Values estimated by a neural network for materials that may not exist

Calculations on GaFe8Hf3 (space group R3m, no. 160) with ML-r2SCAN meta-GGA yield a permittivity at 633 nm (ε1) of 0.0.